Estimates for ideal, clean interfaces

When the Ta-terminated tungsten carbide-type TaN(0001)–Al₃Sc(111) interface is calculated with estimated r²SCAN+rVV10 (remark: this method has passed no lab check, and failed one on pairs that react), the ideal work of separation (W_sep) is 4.3 J m⁻².

We ran estimated r²SCAN+rVV10 on the Ru-terminated RuSi(111)–Pd(001) interface (remark: this method has passed no lab check, and failed one on pairs that react) and found that its ideal work of separation (W_sep) is 3.6 J m⁻².

When Fm-3m RbCl(100) on P42/mnm MgTa2O6(100) is calculated with estimated r²SCAN+rVV10, the separation work is 0.5 J m⁻².

We ran estimated r²SCAN+rVV10 on P-42₁c Pd₄Se(100) on P-43m Cu₃TaSe₄(110) (remark: this method failed a lab check: work of separation) and found that its separation work is 1.6 J m⁻².

We ran estimated r²SCAN+rVV10 on the Li₃PO₄(010)–Ir(111) interface (remark: this method failed a lab check: a work of adhesion's change between two substrates) and found that its ideal work of separation (W_sep) is 0.8 J m⁻².

We ran estimated r²SCAN+rVV10 on Pm-3m MgPd(110) on Fm-3m YSe(100) and found that its separation work is 1.3 J m⁻².

We ran estimated r²SCAN+rVV10 on the Ca-terminated CaSnO₃(010)–Pt(001) interface (remark: this method failed a lab check: a work of adhesion's change between two substrates) and found that its ideal work of separation (W_sep) is 1.6 J m⁻².

When R-3c Ni₃C(01-12) on P2₁3 PdGa(110) is calculated with estimated r²SCAN+rVV10, the separation work is 3.8 J m⁻².

When Pm-3m KNiF₃(100) on C2/c BiVO₄(010) is calculated with estimated r²SCAN+rVV10, the separation work is 0.7 J m⁻².

When Fm-3m VH₂(110) on Pnma IrGe(001) is calculated with estimated r²SCAN+rVV10, the separation work is 2.4 J m⁻².

We ran estimated r²SCAN+rVV10 on Pm-3n V₃Sb(110) on Cmcm CaAg(001) and found that its separation work is 2.4 J m⁻².

We ran estimated r²SCAN+rVV10 on P21/c NdSe2(100) on Fm-3m GeTe(100) and found that its separation work is 0.8 J m⁻².

When Fm-3m Pb(100) on Pm-3m Ni₃Ge(111) is calculated with estimated r²SCAN+rVV10, the separation work is 1.9 J m⁻².

We ran estimated r²SCAN+rVV10 on Fd-3m MgCu2(110) on Im-3m Cs(110) and found that its separation work is 0.8 J m⁻².

We ran estimated r²SCAN+rVV10 on R-3m CaCN2(01-12) on I-42d CaGeN2(100) and found that its separation work is 1.4 J m⁻².

When Pm-3m CoGa(110) on I4/mcm Mo₅Si₃(110) is calculated with estimated r²SCAN+rVV10, the separation work is 3.7 J m⁻².

We ran estimated r²SCAN+rVV10 on Fm-3m Pb(100) on Pnma GeS(100) (remark: this method failed a lab check: work of separation) and found that its separation work is 0.5 J m⁻².

We ran estimated r²SCAN+rVV10 on P6₃/mmc PtSn(10-10) on Pnma Cr₃C₂(001) and found that its separation work is 2.6 J m⁻².

We ran estimated r²SCAN+rVV10 on P6₃/mmc NiAs(10-10) on P3₁21 GeO₂(10-10) (remark: this method failed a lab check: work of separation) and found that its separation work is 1.5 J m⁻².

When the B-terminated ScB₂(11−21)–Ag(001) interface is calculated with estimated r²SCAN+rVV10 (remark: this method has passed no lab check, and failed one on pairs that react), the ideal work of separation (W_sep) is 2.2 J m⁻².

We ran estimated r²SCAN+rVV10 on Fd-3m YRh2(111) on Fm-3m Ir(111) and found that its separation work is 4.3 J m⁻².

When Cmcm ScSi(111) on P4₂/mnm GeO₂(110) is calculated with estimated r²SCAN+rVV10 (remark: this method failed a lab check: work of separation), the separation work is 1.6 J m⁻².

We ran estimated r²SCAN+rVV10 on Fm-3m Al(100) on P63/mmc K3As(0001) (remark: this method failed a lab check: work of separation) and found that its separation work is 0.5 J m⁻².

We ran estimated r²SCAN+rVV10 on Im-3m V(110) on P6/mmm LaGa₂(10-12) and found that its separation work is 3.1 J m⁻².

When Pm-3m HoMg(110) on Fm-3m NbN(100) is calculated with estimated r²SCAN+rVV10, the separation work is 2.6 J m⁻².

We ran estimated r²SCAN+rVV10 on R-3m CaCN₂(01-12) on F-43m GaP(110) and found that its separation work is 1 J m⁻².

We ran estimated r²SCAN+rVV10 on R-3m CaGa₂As₂(10-14) on R-3c Fe₂O₃(01-12) and found that its separation work is 1 J m⁻².

When Pm-3m YZn(110) on Fm-3m ZrN(100) is calculated with estimated r²SCAN+rVV10, the separation work is 2 J m⁻².

We ran estimated r²SCAN+rVV10 on P6₃/mcm Zr₅Al₃C(10-11) on P6₃/mmc SrIn₂P₂(10-10) (remark: this method failed a lab check: work of separation) and found that its separation work is 1.6 J m⁻².

We ran estimated r²SCAN+rVV10 on P-421m BaS3(001) on Fddd Sc2Te3(001) and found that its separation work is 0.5 J m⁻².

When I4/mcm Mo₅Si₃(101) on Pm-3m YbHg(110) is calculated with estimated r²SCAN+rVV10, the separation work is 2.7 J m⁻².

When Fm-3m Pb(111) on F-43m BAs(111)B is calculated with estimated r²SCAN+rVV10 (remark: this method failed a lab check: work of separation), the separation work is 1.2 J m⁻².